| formula | symmetry | case | theory | remark | result |
|---|---|---|---|---|---|
| Sn₂RbK₄Sb₂H₃ | P1̄ | - | ML-r2SCAN+rVV10 | - | effective mass of electrons 0.3 m0 |
| ordered BeGe₀.₅Si₀.₅P₂ | I4̄ | (103)-oriented surface | an ML model of the study of adsorption in HSE06 (starting from r2SCAN+rVV10's structures) | - | E_ad of S using HSE06 -0.8 eV |
| amorphous Sb32Te68 | - | - | ML-r2SCAN+D3 | a learned potential made the glass | formation energy per atom 0.0 eV/atom |
| bilayer TaNi₂TeSe | - | - | ML-r2SCAN+rVV10 | this method failed a lab check | work of separation W_sep 0.37 J/m² |